## cubic elemental manganese [I-43m], isolated Sb solute atom
ML-r²SCAN results
solution enthalpy referenced to the pure solute element: -0.29 eV

## KNbO3–KTa0.25Nb0.75O3 heterointerface on a (001) BaTiO3 substrate
an ML model of a dielectric-dependent hybrid + SOC results
remark: this method failed a lab check
conduction band offset E_c(KTa0.25Nb0.75O3) − E_c(KNbO3): 0.08 eV

## V2WRe [P42/mmc]
ML-r²SCAN results
electron-phonon resistivity at 300 K: 13.0 uOhm cm

## rhombohedral NaTcSiO6 [R-3]
ML-r²SCAN results
ΔH_f: -2.04 eV per atom

## tetragonal TaO(SbO4) [P4/n]
ML-r²SCAN results
compression modulus: 81 GPa

## Zn0.5Cd0.5Se/In0.25Al0.75As0.6875Sb0.3125 on In0.875Al0.125As(001)
ML-HSE06 + SOC results
remark: this method failed a lab check
conduction band offset E_c(In0.25Al0.75As0.6875Sb0.3125) − E_c(Zn0.5Cd0.5Se): 0.69 eV

## rhombohedral Zr12Sn3Bi4Te5 [R-3m]
ML-r2SCAN+rVV10 results
compression modulus: 88 GPa

## tetragonal Ta5W5Mo2 [I4cm]
ML-r²SCAN results
ΔH_f: -0.12 eV per atom

## NiF2 [Fm-3m], (111) surface, from the bulk band edges
ML-r²SCAN results
E_vac − E_VBM: 8.31 eV

## a-Ta0.38B0.37Mg0.25O1.755
ML-r2SCAN+rVV10 results
remark: a learned potential made the glass
E: 83 GPa

## a-Si0.84Sr0.16OxNy (N/(N+O) = 0.72)
ML-r²SCAN results
remark: a learned potential made the glass
static dielectric constant: 9.0

## rhombohedral chromium gallium carbide [R-3m], (10-11) face
ML-r²SCAN results
WF: 4.37 eV

## Na8In4BiSb3 [P63/mmc]
ML-r²SCAN results
ΔH_f: -0.45 eV per atom

## NbIr on c-BN(110)
ML-r2SCAN with HSE06 band edges results
remark: this method failed a lab check
n-SBH: 3.05 eV

## Mg3Zr5Al3BPt12 [Pmc21]
ML-r²SCAN results
plasma energy: 2.73 eV

## Sc6Cr3Ga22Ni2 [P6mm]
ML-r²SCAN results
shear modulus: 62 GPa

## monoclinic Li(H2ZrO3)(HZrO3) [Pc]
ML-r²SCAN results
static k value: 17.6

## monoclinic Si3Al8 [C2/c], (10-1) face
ML-r²SCAN results
r²SCAN ΔE_ads(F): -1.74 eV

## FeAs/GaP (110) Schottky junction
ML-r²SCAN results
interface energy: 1.29 J m⁻²

## orthorhombic HfAuAl [Cmm2]
ML-r²SCAN results
plasma energy: 2.70 eV

## TaZr4Pb [P4/nmm], (100) surface
an ML model of the study of adsorption in HSE06 (starting from r2SCAN's structures) results
HSE06 adsorption energy of NH3: -1.17 eV

## tetragonal Nb2MoC2 [P4/mbm], (201) face
ML-r²SCAN results
WF: 4.01 eV

## orthorhombic arsenious sulfide [Pnma], As vacancy hopping, ion charge: 3, path: the easiest
ML-HSE06 on a learned potential's paths results
E_mig: 0.77 eV

## monolayer PdS2 on As(0001)
ML-r2SCAN+rVV10 with HSE06 band edges results
remark: this method failed a lab check
n-SBH: 0.55 eV

## YAg (100)/K2Pt (110) stack
ML-r2SCAN+rVV10 with HSE06 band edges results
remark: this method failed a lab check
n-SBH: 0.25 eV

## Sc3GeC [Pm-3m]
ML-r2SCAN, quasi-harmonic to first order results
r2SCAN-calculated average linear thermal expansivity at T = 300 K: 8.5 ×10⁻⁶ K⁻¹

## AuZn/ZnO (0001) Schottky junction
ML-r²SCAN results
interface energy: 0.76 J m⁻²

## cubic Mg3MnS4 [P-43m], V(Mn) center
ML-HSE results
remark: further charges may be stable
ε(0/-) − E_v: 1.45 eV

## MgZr2Co9 [P4/mmm], (113) surface
ML-r²SCAN results
WF: 4.06 eV

## monoclinic CdZnSe2 [Pm]
ML-HSE results
predicted E_gap: 1.81 eV

## Sr4P2O (110) on top of SiO2 (110) (I-42d), fit 2
ML-r2SCAN+rVV10 with HSE06 band edges results
valence band offset E_v(Sr4P2O) − E_v(SiO2): 5.39 eV

## tetragonal ZrCu4Al8 [I4/mmm]
ML-r²SCAN results
predicted E_gap: 0.00 eV